ML-r2SCAN predicts that Pt₅NiCa₄ (P4/mmm) has a bulk modulus under hydrostatic loading of 96 GPa.

ML-r2SCAN predicts that Ce₃Si₂Sn (Pmmm) has a spin polarization ratio at the Fermi energy (absolute value) of 7.7 %.

ML-r2SCAN+rVV10 gives YSF(101̄0)/PbI₂(0001) an interface dipole Δ of 0.10 eV.

ML-r2SCAN gives Ni₅CoAs (P4/mmm) a plasma frequency along the direction where it is lowest of 2.96 eV.

ML-r2SCAN+rVV10 predicts that LiZn(111)/Bi₂GeTe₄(0001) has a shortest film–substrate distance of 2.69 Å.

ML-r2SCAN + spin-orbit coupling gives C₁₁H₉Cl₂N₃O (P1̄) a conduction-band spin-splitting coefficient α of 0.0000 eV Å.

ML-HSE06 predicts that SnHgRb₂Te₂Se₂ (Fmm2) has an estimated band gap with SOC of 1.50 eV.

ML-r2SCAN+U and HSE06 gives Cr₂SrS₄ (Pnma) an ionic dielectric constant of 4.7.

ML-r2SCAN gives AlHfRh₂ (Cmcm) (remark: probably metallic, and in good metals electrons carry most of the heat) a minimum phonon thermal conductivity of 0.92 W m-1 K-1.

ML-r2SCAN+U+rVV10 shifted to the HSE06 gap gives K2RbMo3H2Cl20 (P-1) a long-wavelength birefringence of 0.176.

ML-r2SCAN predicts that In2WN2 (P-6) has an electronic DOS at the Fermi energy of 0.229 per eV per atom.

ML-r2SCAN+rVV10 shifted to the HSE06 gap gives Ag2BeGeF6 (R3m) an energy at which direct absorption first reaches 10 per micrometre of 4.58 eV.